Formula, Symmetry, Functional, Result
NaBi15O8F32, "P1, #1", ML-r2SCAN and r2SCAN+rVV10, electronic permittivity 3.65
BaLi2SnS4, "I222, #23", ML-HSE06, electronic permittivity 4.39
BiScSe3, P21/m, ML-r2SCAN and r2SCAN+rVV10, electronic permittivity 9.9
YTiSbO6, "P-31c, #163", ML-r2SCAN, electronic permittivity 4.27
Ba8Hf3Ta4O24, "Cmmm, #65", ML-r2SCAN, electronic permittivity 4.46
Hf3O3N2, "Cmcm, #63", ML-HSE06, electronic permittivity 4.74
TlBrCl4, "C2/c, #15", ML-HSE06, electronic permittivity 3.65
NaCo2AgSn2S8, "P1, #1", ML-r2SCAN, electronic permittivity 9.0
Sc11Ga20WO48, F222, ML-r2SCAN, electronic permittivity 4.38
ordered GeSe0.8S0.2, "R3m, #160", ML-r2SCAN+rVV10 and PBEsol, electronic permittivity 25.0
Cs8ZnBi3In5Ga3, R3c, ML-r2SCAN, electronic permittivity by r2SCAN 8.8
Fe(SO4)(ONa), "P2, #3", ML-HSE06, electronic permittivity 2.94
ordered Na0.8Cs0.2Br, "I4/m, #87", ML-r2SCAN, electronic permittivity by r2SCAN 2.69
CsErZnO3, "Cmcm, #63", ML-HSE06, electronic permittivity 3.34
Sr2NaScO4, P4/mmm, ML-HSE06, electronic permittivity 3.41
NaBe4SbO7, P63mc, ML-r2SCAN, electronic permittivity by r2SCAN 3.17
La2Mo2O7, "I41/a, #88", "ML-HSE06, on the structure from r2SCAN+U", electronic permittivity 5.95
InSi2SbS2, "R-3m, #166", ML-r2SCAN and r2SCAN+rVV10, electronic permittivity 8.9
TlGdS2, "R-3m, #166", ML-r2SCAN+rVV10 and PBEsol, electronic permittivity 7.72
NdZnMnSnO6, "Pc, #7", ML-r2SCAN+U and HSE06, electronic permittivity 4.54
Na2Si(CN2)3, R-3c, ML-r2SCANh, electronic permittivity 2.95
InSnSiP, Pmc21, ML-r2SCAN, electronic permittivity by r2SCAN 12.5
Sc2Cr2GeO11, "C2/c, #15", ML-r2SCAN, electronic permittivity by r2SCAN 4.30
ZnP2I, "P21/c, #14", ML-HSE06, electronic permittivity 6.55